Surrogate-model predictions

With surrogate r2SCAN+rVV10, we obtain for hexagonal Zn(0001) deposited on cubic RbCl(110) (remark: this method failed a lab check: work of separation) a work of separation of 0.31 J/m2. With surrogate r2SCAN+rVV10, we obtain for orthorhombic TiSi(001) deposited on tetragonal W₅Si₃(110) a work of separation of 3.77 J/m2.